Within ML-DFT-r2SCAN, I in Ni at 850 K is found to have a Gibbs free energy of grain boundary segregation of -1.3 eV.
monolayer GeS on Ta(110) was studied in ML-r2SCAN+rVV10 with HSE06 band edges (remark: this method failed a lab check), where its Ec − EF at the interface equals 1.2 eV.
LiGe3Se6 (space group #164) was studied in ML-r2SCAN+rVV10, where its shear modulus equals 17 GPa.
Within ML-DFT-r2SCAN, a (010) slab of In3SiCAs3 (space group #6) is found to have an E_vac − E_VBM of 5.0 eV.
Within ML-r2SCAN+rVV10, 53SnO2–36ZnO–11MgO glass (mol%) (remark: a learned potential made the glass) is found to have a Young's modulus E of 120 GPa.
Within ML-r2SCAN+rVV10, Sb74Se26 glass (remark: a learned potential made the glass) is found to have a ΔE_form of 0.0 eV atom⁻¹.
Mn2AsIBr (space group #14) was studied in ML-r2SCAN+rVV10, where its effective mass of holes equals 0.9 m₀.
A (110) slab of CoNiPdPt (space group #216) was studied in ML-RPBE, where its O adsorption energy (RPBE) equals 0.5 eV.
Ge23Te53Se24 glass was studied in ML-DFT-r2SCAN (remark: a learned potential made the glass), where its ε(0) equals 19.
Within ML-DFT-r2SCAN, Ba6Mg3Sb2N4 (space group #7) is found to have an average electron effective mass of 0.6 m₀.
tungsten diselenide (0001) grown on antimony selenide (100) was studied in ML-r2SCAN+rVV10 (remark: this method failed a lab check), where its separation work equals 0.2 J/m².
Within ML-r2SCAN+rVV10, Tb7MnI12 (space group R-3) is found to have a bulk modulus of 21 GPa.
Within ML-r2SCAN+U, MnNbO4 (space group #14) is found to have an effective mass of holes of 2.6 m₀.
Within ML-r2SCAN+rVV10, Ca4DyO(ScO3)3 (space group Cm) (remark: 4f levels left out) is found to have an estimated bandgap of 4.2 eV.
Ti4Hg7P8Pd21 (space group #2) was studied in ML-DFT-r2SCAN, where its plasma energy ħω_p equals 2.3 eV.
Within ML-DFT-r2SCAN, silver metaantimonate (AgSbO3) (space group #12) (T = 300 K) is found to have a lattice contribution to thermal conductivity in the isotopically pure limit of 2.5 W/m-K.